Estimated by a model fitted to DFT

compound & method & remark & work of separation [J/m²] \\
\hline
rhombohedral PtCoO2 (01-12)/orthorhombic BaPbO3 (121) interface & ML-r²SCAN+rVV10 & this method failed a lab check: work of separation & 1.92 \\
P63/mmc BN(0001) on R-3m KLaO2(0001) & ML-r²SCAN+rVV10 & - & 0.2 \\
Li (110)/Ta-terminated Ta2N (10−11) interface & ML-r²SCAN+rVV10 & this method has passed no lab check, and failed one on pairs that react & 2.55 \\
Ta (110)/ZrC (001) interface & ML-r²SCAN+rVV10 & this method has passed no lab check, and failed one on pairs that react & 3.53 \\
cubic Ir (100)/cubic HfB12 (100) interface & ML-r²SCAN+rVV10 & - & 6.13 \\
orthorhombic Ni3B (001)/cubic V3Sn (100) interface & ML-r²SCAN+rVV10 & - & 4.68 \\
hexagonal Nb4AlC3 (0001)/rhombohedral LaCuO3 (01-12) interface & ML-r²SCAN+rVV10 & - & 7.12 \\
tetragonal Hf2Si (211)/tetragonal Fe2B (101) interface & ML-r²SCAN+rVV10 & - & 4.05 \\